Estimates from a network trained on simulations for real and hypothetical materials (not first-principles results)

ML-HSE run on CaBiNiTaO6 (space group Pc) finished: volume = 12 Å³/atom
ML-r²SCAN+rVV10 run on RbNaCrSe₂ (rubidium sodium chromium selenide) (space group P2₁/m) finished: electron mass (along c) = 2.7 m_e